Surrogate-model predictions

[surrogate HSE06 hybrid DFT] 4H-silicon carbide (P63mc, #186), H at an interstitial site neighboring vanadium at an interstitial site: binding energy (positive if they attract) (H_i(+1) + vanadium_i(+1) → H_i–vanadium_i(+2)) = 1.26 eV
[ML-predicted HSE06 hybrid DFT] monoclinic hafnium oxide (P21/c, #14), V_O-K_i: binding energy (positive if they attract) (between neutral defects) = 1.4 eV